Predictions of a model fitted to DFT (not first-principles results).

At the ML-r²SCAN+U level, AgMoPO4F2 (space group C2) (at 300 K) shows a lattice contribution to thermal conductivity in the isotopically pure limit of 1.16 W m⁻¹ K⁻¹.
According to ML-DFT (r2SCAN), Ba3MgIrO6 (space group R-3c) (temp. 300 K) has a lattice contribution to thermal conductivity in the isotopically pure limit of 3.6 W m⁻¹ K⁻¹.
At the ML-r²SCAN+rVV10 level, NaTlAl2Se3 (space group C2/m) (temperature: 300) shows a directionally averaged lattice thermal conductivity κl at 300 K for a monoisotopic composition (Peierls–Boltzmann equation, r2SCAN) of 0.82 W m⁻¹ K⁻¹.
At the ML-DFT (r2SCAN) level, KLiCuTaS4 (space group Ama2) (temp. 300 K) shows a lattice contribution to thermal conductivity in the isotopically pure limit of 0.66 W m⁻¹ K⁻¹.
At the ML-DFT (r2SCAN) level, Tb3TcO7 (space group Amm2) (temp. 300 K) shows a lattice contribution to thermal conductivity in the isotopically pure limit of 2.68 W m⁻¹ K⁻¹.
At the ML-r²SCAN+rVV10 level, AmOCl (space group P4/nmm) (at 300 K) shows a lattice contribution to thermal conductivity in the isotopically pure limit of 5.1 W m⁻¹ K⁻¹.
At the ML-r²SCAN+rVV10 level, Rb6InP3 (space group P1) (temperature: 300) shows a directionally averaged lattice thermal conductivity κl at 300 K for a monoisotopic composition (Peierls–Boltzmann equation, r2SCAN) of 0.40 W m⁻¹ K⁻¹.
At the ML-r²SCAN+rVV10 level, MgMnIn4S8 (space group R3m) (temp. 300 K) shows a lattice contribution to thermal conductivity in the isotopically pure limit of 4.7 W m⁻¹ K⁻¹.
At the ML-DFT (r2SCAN) level, Zn2CdO3 (space group Imm2) (temperature: 300) shows a directionally averaged lattice thermal conductivity κl at 300 K for a monoisotopic composition (Peierls–Boltzmann equation, r2SCAN) of 16.5 W m⁻¹ K⁻¹.
At the ML-DFT (r2SCAN) level, CuAsO3F (space group P-1) (at 300 K) shows a lattice contribution to thermal conductivity in the isotopically pure limit of 5.0 W m⁻¹ K⁻¹.
According to ML-r²SCAN+rVV10, NaLa2CuTe4 (space group Cmcm) (temp. 300 K) has a lattice contribution to thermal conductivity in the isotopically pure limit of 1.15 W m⁻¹ K⁻¹.
According to ML-r²SCAN+U, TaCr2SbO8 (space group P-1) (at 300 K) has a lattice contribution to thermal conductivity in the isotopically pure limit of 20.2 W m⁻¹ K⁻¹.
At the ML-r²SCAN+U level, MnV2CuTe2O11 (space group P1) (temp. 300 K) shows a lattice contribution to thermal conductivity in the isotopically pure limit of 2.21 W m⁻¹ K⁻¹.
At the ML-DFT (r2SCAN) level, Cs3Ga2SiAsTe5 (space group P-1) (temperature: 300) shows a directionally averaged lattice thermal conductivity κl at 300 K for a monoisotopic composition (Peierls–Boltzmann equation, r2SCAN) of 0.262 W m⁻¹ K⁻¹.
According to ML-r²SCAN+rVV10, Sc2TeO2 (space group Immm) has a directionally averaged lattice thermal conductivity κl at 300 K for a monoisotopic composition (Peierls–Boltzmann equation, r2SCAN) of 8.6 W m⁻¹ K⁻¹.
According to ML-DFT (r2SCAN), Hf3Al20Ir2O40 (space group C2/c) (temp. 300 K) has a lattice contribution to thermal conductivity in the isotopically pure limit of 9.1 W m⁻¹ K⁻¹.
According to ML-DFT (r2SCAN), RbGa2TiSbO8 (space group P42/m) (at 300 K) has a lattice contribution to thermal conductivity in the isotopically pure limit of 4.2 W m⁻¹ K⁻¹.
According to ML-r²SCAN+U, In(SeO4)F (space group F-43m) (temp. 300 K) has a lattice contribution to thermal conductivity in the isotopically pure limit of 1.88 W m⁻¹ K⁻¹.
According to ML-DFT (r2SCAN), Ag2ZnGeS4 (space group I-4) (temp. 300 K) has a lattice contribution to thermal conductivity in the isotopically pure limit of 0.70 W m⁻¹ K⁻¹.
According to ML-DFT (r2SCAN), K2SmReN4 (space group Pmn2_1) (temperature: 300) has a directionally averaged lattice thermal conductivity κl at 300 K for a monoisotopic composition (Peierls–Boltzmann equation, r2SCAN) of 1.91 W m⁻¹ K⁻¹.
At the ML-r²SCAN+U level, Mn2AuInTe2O12 (space group P-1) (temp. 300 K) shows a lattice contribution to thermal conductivity in the isotopically pure limit of 7.9 W m⁻¹ K⁻¹.
According to ML-r²SCAN+rVV10, RbK2Ag3P2 (space group R-3m) has a directionally averaged lattice thermal conductivity κl at 300 K for a monoisotopic composition (Peierls–Boltzmann equation, r2SCAN) of 1.30 W m⁻¹ K⁻¹.
According to ML-DFT (r2SCAN), Ba2Mg3F10 (space group C2/m) (temperature: 300) has a directionally averaged lattice thermal conductivity κl at 300 K for a monoisotopic composition (Peierls–Boltzmann equation, r2SCAN) of 1.59 W m⁻¹ K⁻¹.
According to ML-r²SCAN+rVV10, Cs3VTe3Se (space group Pnma) (temperature: 300) has a directionally averaged lattice thermal conductivity κl at 300 K for a monoisotopic composition (Peierls–Boltzmann equation, r2SCAN) of 0.241 W m⁻¹ K⁻¹.